Estimated by a model fitted to DFT

ML-estimated r2SCAN+rVV10 gives a film of hexagonal MoP(10-11) on hexagonal Ti(10-11) an interface separation energy of 4.64 J m⁻².
ML-estimated r2SCAN+rVV10 gives P63/mcm Zr5Si3(0001) on P-3m1 BaMg2Sb2(0001) (remark: this method failed a lab check: work of separation) an interface separation energy of 2.4 J m⁻².
ML-estimated r2SCAN+rVV10 gives P63/mmc ScAl3C3(0001) on P-3m1 La2O2S(0001) an interface separation energy of 1.56 J m⁻².
ML-estimated r2SCAN+rVV10 gives rhenium trioxide-type ReO3(110) with an Ag(001) overlayer (remark: this method has passed no lab check, and failed one on pairs that react) a work of interfacial separation per unit area of 0.77 J m⁻².
ML-estimated r2SCAN+rVV10 predicts that a film of hexagonal GaN(0001)B on α-Li2O(111) has an interface separation energy of 1.9 J m⁻².
ML-estimated r2SCAN+rVV10 gives fluorite-type PbF2(110) with a Pb(111) overlayer (remark: this method failed a lab check: a work of adhesion's change between two substrates) a work of interfacial separation per unit area of 0.34 J m⁻².
ML-estimated r2SCAN+rVV10 predicts that a film of B2 TmTl(110) on B2 NdCd(110) has an interface separation energy of 2.13 J m⁻².
ML-estimated r2SCAN+rVV10 gives a film of cubic PbF2(111) on tetragonal ZnGeP2(110) an interface separation energy of 0.68 J m⁻².
ML-estimated r2SCAN+rVV10 gives a film of rhombohedral LiRhO2(0001) on cuprite Cu2O(111) an interface separation energy of 0.99 J m⁻².
ML-estimated r2SCAN+rVV10 gives a film of face-centered cubic Rh(100) on CsCl-type YAg(100) an interface separation energy of 4.62 J m⁻².
ML-estimated r2SCAN+rVV10 predicts that a film of face-centered cubic Al(110) on orthorhombic SrSn(010) has an interface separation energy of 0.88 J m⁻².
ML-estimated r2SCAN+rVV10 gives a film of cubic GaSb(100) on stannite-type Ag2ZnSnS4(001) an interface separation energy of 0.75 J m⁻².
ML-estimated r2SCAN+rVV10 gives Co(0001) on N-ended TaN(11−21) (ε-TaN structure) (remark: this method has passed no lab check, and failed one on pairs that react) a work of interfacial separation per unit area of 3.37 J m⁻².
ML-estimated r2SCAN+rVV10 predicts that a film of hexagonal Ru(0001) on rhombohedral RbTmO2(0001) (remark: this method failed a lab check: work of separation) has an interface separation energy of 0.46 J m⁻².
ML-estimated r2SCAN+rVV10 predicts that a film of hexagonal Nb2AlC(0001) on orthorhombic CsPbBr3(010) (remark: this method failed a lab check: work of separation) has an interface separation energy of 1.99 J m⁻².
ML-estimated r2SCAN+rVV10 gives orthorhombic perovskite-type LaInO3(001) with an Al(001) overlayer (remark: this method failed a lab check: a work of adhesion's change between two substrates) a work of interfacial separation per unit area of 2.14 J m⁻².
ML-estimated r2SCAN+rVV10 predicts that a film of hexagonal HfB2(10-11) on cubic ScAl3(110) has an interface separation energy of 3.01 J m⁻².
ML-estimated r2SCAN+rVV10 gives Pm-3m Ti3AlN(100) on Fm-3m BaSe(100) (remark: this method failed a lab check: work of separation) an interface separation energy of 0.79 J m⁻².
ML-estimated r2SCAN+rVV10 gives a film of orthorhombic CrB(010) on rhombohedral PtTe(0001) an interface separation energy of 2.31 J m⁻².
ML-estimated r2SCAN+rVV10 gives a film of B2 ThTe(110) on tetragonal WSi2(110) an interface separation energy of 2.5 J m⁻².
ML-estimated r2SCAN+rVV10 gives a film of tetragonal CuGaSe2(101) on hexagonal SrAs(10-10) an interface separation energy of 1.04 J m⁻².
ML-estimated r2SCAN+rVV10 gives P63/mmc PtSb(10-10) on Cmcm SrSn(010) an interface separation energy of 1.07 J m⁻².
ML-estimated r2SCAN+rVV10 predicts that P4/mbm Nb3Si2(111) on P4/mmm MnIr(112) has an interface separation energy of 4.01 J m⁻².
ML-estimated r2SCAN+rVV10 gives I-4 Zr3Te(110) on Pm-3m NbRh3(100) an interface separation energy of 5.16 J m⁻².